BaHf4O3N2 in P-6m2, hexagonal by ML-r²SCAN+rVV10 => density 11.4 g/cm³
BaTaReO7 in R-3, rhombohedral by ML-DFT (r2SCAN) => density 6.47 g/cm³
As9O17 in P-1, triclinic by ML-r²SCAN+U => density 4.25 g/cm³
SiSe2Be2N in Pmm2, orthorhombic by ML-DFT (r2SCAN) => density 3.92 g/cm³
Hf6NiSb2 in P-62m, hexagonal by ML-DFT (r2SCAN) => density 12.4 g/cm³
Sc4Ir7Pd6 in Im-3m, cubic by ML-DFT (r2SCAN) => density 13.5 g/cm³
CoCrRuO6 in P4_2nm, tetragonal by ML-r²SCAN+U => density 5.94 g/cm³
Ni2Cu3Al3 in P-62m, hexagonal by ML-DFT (r2SCAN) => density 6.65 g/cm³